Estimated by a model fitted to DFT

When Ir(001) on NbC(001) (rock salt structure) is calculated with ML-predicted r2SCAN+rVV10 (remark: this method has passed no lab check, and failed one on pairs that react), the separation work is 3.89 J m-2. When P63cm GdInO3(10-10)/Pnma YCuS2(100) is calculated with ML-predicted r2SCAN+rVV10, the ideal work of separation (W_sep) is 1.03 J m-2. We ran ML-predicted r2SCAN+rVV10 on Pnma TiSi(001)/Pm-3m SmRh(110) and found that its ideal work of separation (W_sep) is 2.76 J m-2. We ran ML-predicted r2SCAN+rVV10 on Al(111)/LiCl(001) (rock salt structure) (remark: this method failed a lab check: a work of adhesion's change between two substrates) and found that its separation work is 0.25 J m-2. When C2/c Cu6Sn5(100) on F-43m VFeSb(110) is calculated with ML-predicted r2SCAN+rVV10 (remark: this method failed a lab check: work of separation), the ideal work of separation (W_sep) is 2.29 J m-2. When Fm-3m TaC(100) on R-3m CaGa2As2(11-20) is calculated with ML-predicted r2SCAN+rVV10 (remark: this method failed a lab check: work of separation), the ideal work of separation (W_sep) is 1.12 J m-2. When P4/mmm PdHg(101)/P-3m1 HfSe2(0001) is calculated with ML-predicted r2SCAN+rVV10 (remark: this method failed a lab check: work of separation), the ideal work of separation (W_sep) is 0.54 J m-2. When P4/mmm CoPt(101)/Fm-3m TaN(100) is calculated with ML-predicted r2SCAN+rVV10, the ideal work of separation (W_sep) is 3.54 J m-2. When Fm-3m Pd(100)/P42/mnm RuO2(101) is calculated with ML-predicted r2SCAN+rVV10, the ideal work of separation (W_sep) is 2.31 J m-2. When Pnma HfSi(110) on F-43m BN(100) is calculated with ML-predicted r2SCAN+rVV10 (remark: this method failed a lab check: work of separation), the ideal work of separation (W_sep) is 2.48 J m-2. When C2/c Pd5B2(100)/P63/mmc Zr(10-10) is calculated with ML-predicted r2SCAN+rVV10, the ideal work of separation (W_sep) is 4.6 J m-2. When I41/amd Sn(100)/Fd-3m NdMg2(111) is calculated with ML-predicted r2SCAN+rVV10, the ideal work of separation (W_sep) is 2.08 J m-2. When Fm-3m LaMg3(100)/Im-3m Li(100) is calculated with ML-predicted r2SCAN+rVV10, the ideal work of separation (W_sep) is 1.13 J m-2. When P4/mmm FeNi(001)/I-42d ZnGeP2(100) is calculated with ML-predicted r2SCAN+rVV10 (remark: this method failed a lab check: work of separation), the ideal work of separation (W_sep) is 2.72 J m-2. We ran ML-predicted r2SCAN+rVV10 on Fm-3m CeO2(111)/P63/mmc K3Bi(0001) and found that its ideal work of separation (W_sep) is 0.66 J m-2. When Im-3m W(111) on I-4 Ni3P(110) is calculated with ML-predicted r2SCAN+rVV10, the ideal work of separation (W_sep) is 4.34 J m-2. When P4/nmm Ta2Se(001)/I-42d AgInS2(110) is calculated with ML-predicted r2SCAN+rVV10 (remark: this method failed a lab check: work of separation), the ideal work of separation (W_sep) is 0.37 J m-2. We ran ML-predicted r2SCAN+rVV10 on Cmcm Fe3Al2Si4(010)/F-43m AlAs(110) (remark: this method failed a lab check: work of separation) and found that its ideal work of separation (W_sep) is 1.91 J m-2. We ran ML-predicted r2SCAN+rVV10 on P42/n Zr3Si(100)/P4/mmm TiAl(001) and found that its ideal work of separation (W_sep) is 3.9 J m-2. When P41212 MgAs4(101)/P21/c La2Si2O7(001) is calculated with ML-predicted r2SCAN+rVV10, the ideal work of separation (W_sep) is 0.97 J m-2. We ran ML-predicted r2SCAN+rVV10 on Fm-3m NaBr(110) on Fm-3m LiH(100) and found that its ideal work of separation (W_sep) is 0.24 J m-2. We ran ML-predicted r2SCAN+rVV10 on P213 CoSi(100)/P63/mmc AuSn(0001) and found that its ideal work of separation (W_sep) is 2.35 J m-2. When I222 Ag2BaSnSe4(010)/C2/m As2Te3(001) is calculated with ML-predicted r2SCAN+rVV10, the ideal work of separation (W_sep) is 0.26 J m-2. When R-3m Ca2PI(0001)/Ama2 Sr2SnS4(100) is calculated with ML-predicted r2SCAN+rVV10, the ideal work of separation (W_sep) is 0.17 J m-2.